Pd₄Y₃ in R-3, rhombohedral
functional: ML-r2SCAN
unscreened plasma energy of free electrons: 3.02 eV

Sc2PtRh5B2 in P4/mbm
functional: ML-r2SCAN
unscreened plasma energy of free electrons: 3.37 eV

NiTeSe₂ in I4/mmm, tetragonal
functional: ML-r2SCAN
unscreened plasma energy of free electrons: 4.42 eV

BeFe₃Ta₂ in R-3m, rhombohedral
functional: ML-r2SCAN
unscreened plasma energy of free electrons: 2.92 eV

Ga₄Pt₃RhSr₂ in P-4m2, tetragonal
functional: ML-r2SCAN
unscreened plasma energy of free electrons: 4.13 eV

Co₄Au₄Pd₃ in Immm, orthorhombic
functional: ML-r2SCAN
unscreened plasma energy of free electrons: 5.47 eV

HoMgSn in C222
functional: ML-r2SCAN
unscreened plasma energy of free electrons: 3.11 eV

ZnCoZr₂ in Amm2, orthorhombic
functional: ML-r2SCAN
unscreened plasma energy of free electrons: 2.55 eV

CoCu2Se3 in P21/m
functional: ML-r2SCAN
unscreened plasma energy of free electrons: 2.52 eV

Zn₂Ni₉Sc in P4/mmm, tetragonal
functional: ML-r2SCAN
unscreened plasma energy of free electrons: 3.85 eV

ordered Mg₂.₇₅Cd₂.₂₅Ni in Cmmm, orthorhombic
functional: ML-r2SCAN
unscreened plasma energy of free electrons: 5.36 eV

Ag3Rh4B2 in P2/m
functional: ML-r2SCAN
unscreened plasma energy of free electrons: 4.79 eV

Ir₃CaSi₂ in P6/mmm, hexagonal
functional: ML-r2SCAN
unscreened plasma energy of free electrons: 5.90 eV

Co₅Ti₂Ta₃Sc₃La₂ in P4/mmm, tetragonal
functional: ML-r2SCAN
unscreened plasma energy of free electrons: 3.02 eV

FeCoAuSn in F-43m
functional: ML-r2SCAN
unscreened plasma energy of free electrons: 5.51 eV

Rh₃SrGe₂ in Imma, orthorhombic
functional: ML-r2SCAN
unscreened plasma energy of free electrons: 4.11 eV

InZn₂LiSr in C2/m, monoclinic
functional: ML-r2SCAN
unscreened plasma energy of free electrons: 4.59 eV

InPdBa in C2/m, monoclinic
functional: ML-r2SCAN
unscreened plasma energy of free electrons: 3.49 eV

BaRhSiZn₂ in P4/nmm, tetragonal
functional: ML-r2SCAN
unscreened plasma energy of free electrons: 3.81 eV

CuCr₂Te₂Se₂ in P4/mnc, tetragonal
functional: ML-r2SCAN
unscreened plasma energy of free electrons: 2.50 eV

TiSnRu2 in Fm-3m
functional: ML-r2SCAN
unscreened plasma energy of free electrons: 1.59 eV

Bi₄Au₃Cs₂ in Fmmm, orthorhombic
functional: ML-r2SCAN
unscreened plasma energy of free electrons: 2.70 eV

PdAu₆Ba₂Si in I4₁/a, tetragonal
functional: ML-r2SCAN
unscreened plasma energy of free electrons: 3.87 eV

SrZn₆BPRh₈ in Pmm2, orthorhombic
functional: ML-r2SCAN
unscreened plasma energy of free electrons: 3.98 eV